Estimates for ideal, clean interfaces

According to ML-predicted r2SCAN+rVV10, Fm-3m Co2MnSi(111) on R-3m KPrTe2(0001) (remark: this method failed a lab check: work of separation) has an ideal work of separation of 0.59 J m⁻².
According to ML-predicted r2SCAN+rVV10, Pnnm CaCl2(100) on P63/mmc LaSeF(10-10) has an ideal work of separation of 0.44 J m⁻².
At the ML-predicted r2SCAN+rVV10 level, Bi(0001) [R-3m]/Ti4O5(101) [I4/m] shows an ideal work of separation of 1.57 J m⁻².
At the ML-predicted r2SCAN+rVV10 level, Ni2Si(001) [Pnma]/MnTiO3(01-12) [R-3] (remark: this method failed a lab check: work of separation) shows an ideal work of separation of 1.75 J m⁻².
According to ML-predicted r2SCAN+rVV10, CuAu3(110) [Pm-3m]/CaSnO3(001) [Pnma] (remark: this method failed a lab check: work of separation) has an ideal work of separation of 1.65 J m⁻².
At the ML-predicted r2SCAN+rVV10 level, P6/mmm YGa2(0001) on P63/mmc Sr(0001) shows an ideal work of separation of 2.19 J m⁻².
At the ML-predicted r2SCAN+rVV10 level, YPd3(111) [Pm-3m]/Ni2In3(0001) [P-3m1] shows an ideal work of separation of 2.44 J m⁻².
At the ML-predicted r2SCAN+rVV10 level, Pm-3m NbRh3(111) on Pm-3m HoTl(111) shows an ideal work of separation of 3.44 J m⁻².
According to ML-predicted r2SCAN+rVV10, Cu(001) on W2B(101) (CuAl2 structure) (remark: this method has passed no lab check, and failed one on pairs that react) has an ideal work of separation of 4.01 J m⁻².
At the ML-predicted r2SCAN+rVV10 level, Pd(111) [Fm-3m]/Sc5Ge3(0001) [P63/mcm] shows an ideal work of separation of 4.27 J m⁻².
According to ML-predicted r2SCAN+rVV10, Pt2Si3(0001) [P63/mmc]/Pd3Sn(111) [Pm-3m] has an ideal work of separation of 2.84 J m⁻².
According to ML-predicted r2SCAN+rVV10, Pt2Ge3(100) [Pnma]/SnTe(110) [Fm-3m] (remark: this method failed a lab check: work of separation) has an ideal work of separation of 1.36 J m⁻².